Estimates, from a fitted model

# ML-estimated average volume per atom [Å³ per atom]; ML-estimated total thermal conductivity [W/(m K)]; ML-estimated Debye characteristic temperature [K]; ML-estimated heat of formation [eV/atom]; ML-estimated bulk modulus [GPa]
MgGa2Ru is 15.4 20.6 330 -0.36 117
Nb5In4 is 19.6 13.4 310 -0.12 129
MgH16P2C5Br2O9 is 11.0 1.23 310 -1.06 17.2
Sr2MnTeO6 is 13.0 2.76 420 -2.44 137
FeBV2H5NO9 is 9.8 1.88 440 -1.66 62
Ta6Zn4As12Se is 19.4 3.97 290 -0.49 107
CaGd2O4 is 14.4 1.95 390 -3.62 112
trigonal Sr3As6N8O6 [P-3] is 14.4 3.73 370 -0.97 65